These calculated values have been blurred a little, so none is exact

Formula & Space group & Case & Method & Remark & Result \\
\hline
4H-SiC & - & complex formed by Be incorporated on the Si sublattice and B incorporated on the C sublattice & approximate HSE06 & B_C–Be_Si can rearrange into a lower defect & Eb (B(C)^- + Be(Si)^2- → (B(C)-Be(Si))^3-, energy cost of separating the pair) -1.39 eV \\
InGaZnO4 & P2/m & Si on Ga's site next to a vacancy of In, an ordered alloy & approximate HSE06 & Si_Ga–v_In can rearrange into a lower defect & Eb (Si(Ga)^+ + Vac(In)^3- → (Si(Ga)-Vac(In))^2-, energy cost of separating the pair) 1.2 eV \\
monoclinic Ga2O3 & - & complex formed by an O self-interstitial and Ti incorporated on the Ga sublattice & approximate HSE06 & - & Eb (Ti(Ga)^+ + O(i)^+ → (Ti(Ga)-O(i))^2+, energy cost of separating the pair) -0.65 eV \\
wurtzite GaN & P63mc & C on N's site next to Sn on Ga's site & approximate HSE06 & - & Eb (neutral defects, energy cost of separating the pair) 3.31 eV \\
ZrSiO4 & I41/amd & Al on Si's site next to F on O's site & approximate HSE06 & - & Eb (Al(Si)^0 + F(O)^+ → (Al(Si)-F(O))^+, energy cost of separating the pair) 0.62 eV \\
rutile GeO2 & - & complex formed by Si incorporated on the Ge sublattice and F incorporated on the O sublattice & approximate HSE06 & - & Eb (Fermi energy at the conduction band edge, energy cost of separating the pair) -0.05 eV \\
diamond-cubic Ge & - & complex formed by an O interstitial defect and a vacancy & approximate HSE06 & - & Eb (Vac(Ge)^2- + O(i)^0 → (Vac(Ge)-O(i))^2-, energy cost of separating the pair) 1.76 eV \\
zinc-blende GaAs & - & complex formed by S incorporated on the As sublattice and an As-on-Ga antisite defect & approximate HSE06 & - & Eb (neutral defects, energy cost of separating the pair) 1.23 eV \\
HfSiO4 & I41/amd & N on O's site next to a vacancy of O & approximate HSE06 & - & Eb (N(O)^- + Vac(O)^0 → (N(O)-Vac(O))^-, energy cost of separating the pair) 0.18 eV \\
diamond (C) & - & complex formed by a substitutional P impurity and a substitutional Al impurity & approximate HSE06 & - & Eb (Al(C)^- + P(C)^0 + e⁻ → (Al(C)-P(C))^2-, energy cost of separating the pair) -1 eV \\
2H-MoS2 & - & complex formed by a Mo vacancy defect and W incorporated on the Mo sublattice & approximate HSE06 & - & Eb (W(Mo)^0 + Vac(Mo)^2- → (W(Mo)-Vac(Mo))^2-, energy cost of separating the pair) -0.05 eV \\
beta-Si3N4 & P6_3/m, No. 176 & complex formed by a Si-on-N antisite defect and Hf incorporated on the Si sublattice & approximate HSE06 & - & (+/0) thermodynamic transition level above the valence band edge 3.71 eV \\